Surrogate-model predictions

With ML-HSE06 hybrid DFT, we obtain for the O_Hf-Si_Hf complex in m-HfO₂ a binding energy E_b for O_Hf⁴⁻ + Si_Hf⁰ -> (O_Hf–Si_Hf)⁴⁻ (positive = bound) of 1.02 eV.
With ML-predicted HSE06 hybrid DFT, we obtain for As on C's site next to interstitial Cr in 4H-SiC (P63mc) a binding energy E_b for Fermi energy at the conduction band edge (positive = bound) of 0.7 eV.